{"compound": "P4/nmm BiOBr(001) on P63/m BiBr3(10-11)", "method": "ML-r²SCAN+rVV10 with HSE06 band edges", "valence offset (film less substrate) [eV]": -0.20}